Estimated by a model fitted to DFT

crystal	case	functional	result
α-GaN	Al on Ga's site next to Ta on Ga's site	ML-estimated HSE06	Fermi-level-dependent binding energy at the valence band's top 0 eV
corundum (Al2O3)	Li replacing an Al atom paired with Ti at an Al site	surrogate HSE06	complex binding energy, Li_Al(-2) + Ti_Al(0) → Li_Al–Ti_Al(-2) 0.21 eV